| Compound | Space group | Method | Result |
|---|---|---|---|
| Mn$_2$Si$_4$B$_3$Pd$_{18}$ | P$\bar{1}$ | ML-r2SCAN meta-GGA | ω$_p$,max 3.69 eV |
| Pb$_2$VO$_3$ | Immm | ML-r²SCAN+U+rVV10 | maximum atomic magnetic moment μ$_{max}$ 1.27 Bohr magnetons |